{"compound": "Nb3Ga on N-terminated diamond(110)", "method": "ML-r²SCAN with HSE06 band edges", "remark": "this method failed a lab check", "electron barrier [eV]": 2.71}
{"compound": "amorphous Al40Si32Y21La7 oxide", "method": "ML-r²SCAN with HSE06's shift", "remark": "a learned potential made the glass; this method failed a lab check", "estimated Tauc gap [eV]": 6.39}
{"compound": "Fm-3m Ag(111)/Pnma BaCu2Se2(100) interface, fit 2", "method": "ML-r²SCAN+rVV10", "remark": "this method failed a lab check", "work of separation [J/m²]": 1.46}
{"compound": "CO3Zn", "space_group": "#167", "system": "Sr on the Zn site", "method": "ML-r²SCAN with HSE06 band edges", "remark": "further charges may be stable", "transition level above valence band (+1/0) [eV]": 0.79}
{"compound": "Al8SnSb7", "space_group": "F-43m", "method": "ML-r²SCAN+rVV10", "bulk modulus [GPa]": 54}
{"compound": "P21/m V2O5(001)/Fm-3m NaI(100)", "method": "ML-r²SCAN+rVV10 with HSE06 band edges", "valence offset (film less substrate) [eV]": -2.51}
{"compound": "I-4 Zr3Te(110) on Pm-3m Ca3PN(110)", "method": "ML-r²SCAN+rVV10 with HSE06 band edges", "remark": "this method failed a lab check", "electron barrier [eV]": 0.54}
{"compound": "Br8CsH2U", "space_group": "#2", "method": "ML-r²SCAN+rVV10", "electron effective mass [electron masses]": 17.8}
{"compound": "amorphous Y0.8Pr0.2O1.5 on monolayer MoTe2", "method": "ML-r²SCAN with hybrid band edges", "remark": "a learned potential made the glass; this method failed a lab check; 4f levels left out", "electron barrier [eV]": 2.88}
{"compound": "Cd2Cs2Mg7PbSe12", "space_group": "#216", "system": "Cd and Mg on each other's sites, charge: 0", "method": "ML-r²SCAN", "energy to exchange two nearby atoms [eV]": -0.17}
{"compound": "K3O3SV", "space_group": "#11", "system": "Mg on the K site", "method": "ML-HSE", "remark": "further charges may be stable", "transition level above valence band (+1/0) [eV]": 3.16}
{"compound": "CoF5Ga", "space_group": "#15", "method": "ML-r²SCAN+U", "hole mass [m_e]": 26.8}